# Approximate values from a learned model for possibly hypothetical materials (not simulated directly)

| compound | symmetry | theory | universal anisotropy index |
|---|---|---|---|
| Ni2RhPt8 intermetallic | P-1, No. 2 | ML-r²SCAN | 0.39 |
| magnesium beryllium tin nitride Mg3Be5Sn5N12 | Amm2, No. 38 | ML-r²SCAN | 0.30 |
| GePdPt16Sr4 | Amm2, No. 38 | ML-r²SCAN | 0.184 |
| ZrMo2O6 | P-31m | ML-r²SCAN | 0.74 |
| BaMg7Zn5 intermetallic | R-3m, No. 166 | ML-r²SCAN | 0.098 |
| ordered Sr0.75Ca0.25Sc2SiN4 | P21, No. 4 | ML-r²SCAN | 0.245 |
| calcium tin fluoride CaSnF6 | Fm-3m, No. 225 | ML-r²SCAN | 8.3 |
| GeMoSc4Se2 | P2/m, No. 10 | ML-r²SCAN | 0.52 |